Surrogate-model predictions for known or invented materials.

With ML-r2SCAN, we obtain for Sr2Hf7O16 in R-3 an electron density of states mass of 6.3 m_e.
With ML-r2SCAN, we obtain for Br3CuILa2N in P21/c a highest phonon frequency of 565 cm-1.
Calculations on CaHf14Mn8O38 in C2/c with ML-r2SCAN+U yield a lead of parallel spins over the best other order of -8 meV per magnetic atom.
With ML-r2SCAN, we obtain for BaMgO7V2 in P21/c a distance to the next conduction band of 0.00 eV.